Surrogate-model predictions

ML-estimated DFT-HSE06 predicts that In on W's site next to interstitial N in 2H-WS2 [P63/mmc] (remark: shallow levels aren't counted) has a charge-state transition level (-1/-2) referenced to the VBM of 1.2 eV. estimated DFT-HSE06 gives a nearest-neighbor Na(i)–Ca(Si) pair in low quartz (SiO2) (remark: shallow levels aren't counted) a charge-state transition level (+2/+1) referenced to the VBM of 0.33 eV. ML-estimated DFT-HSE06 predicts that a nearest-neighbor Sr(Hf)–Al(Hf) pair in monoclinic HfO2 [P21/c] (remark: shallow levels aren't counted) has a charge-state transition level (0/-1) referenced to the VBM of 0.8 eV. ML-predicted DFT-HSE06 gives a nearest-neighbor Na(i)–Ga(Hf) pair in ordered Hf0.5Zr0.5O2 [Pc] (long-range-ordered alloy) (remark: shallow levels aren't counted) a charge-state transition level (+1/0) referenced to the VBM of 0.6 eV. ML-DFT-HSE06 predicts that As on O's site next to interstitial Fe in rutile SnO2 [P42/mnm] (remark: shallow levels aren't counted) has a charge-state transition level (+8/+7) referenced to the VBM of 0.11 eV. ML-estimated DFT-HSE06 predicts that a nearest-neighbor Na(Mo)–Ca(Mo) pair in 2H-MoS2 [P63/mmc] (remark: shallow levels aren't counted) has a charge-state transition level (-2/-3) referenced to the VBM of 1.16 eV. ML-estimated DFT-HSE06 gives interstitial Cl next to interstitial Ni in C [Fd-3m] (remark: shallow levels aren't counted) a charge-state transition level (0/-1) referenced to the VBM of 4.41 eV. surrogate DFT-HSE06 predicts that O on Si's site next to Sn on Ge's site in zinc-blende SiGe [F-43m] (an ordered alloy) (remark: shallow levels aren't counted) has a charge-state transition level (-1/-2) referenced to the VBM of 1.07 eV.